Output of a DFT surrogate for known or invented materials (not simulated directly)

| Compound | Symmetry | System | Functional | Remark | Result |
|---|---|---|---|---|---|
| KTlTiO3 | R-3m | - | ML-r2SCAN shifted to the HSE06 gap | - | refractive index at 589 nm (across c) 2.1 |
| Na3Nb3VFe3S12 | Pna21 | (110) surface, from the bulk band edges | ML-DFT-HSE06 | - | electron affinity 3.9 eV |
| Ac2Pd3In2 | C2/c | - | ML-DFT-r2SCAN | - | sunlight absorbed by an opaque piece 43 % |
| Ta2Se3S6 | P-1 | - | ML-r2SCAN+rVV10 | - | longitudinal sound speed 2.8 km/s |
| monoclinic CuH32C23S3N9 | C2/c, No. 15 | - | ML-r2SCAN+rVV10 | - | electron density of states mass 9 m_e |
| a-B21Co40Fe39 | - | - | ML-DFT-r2SCAN | a learned potential made the glass | mean bond length 2.44 Å |
| triclinic BaSrZnAs3P2Ru | P-1, No. 2 | - | ML-r2SCAN+rVV10 | - | interband ε2 (2 eV) 10 |
| hexagonal MgSeO4 | P6_422, No. 181 | - | ML-r2SCAN shifted to the HSE06 gap | - | onset of direct absorption at 1 per μm 6.4 eV |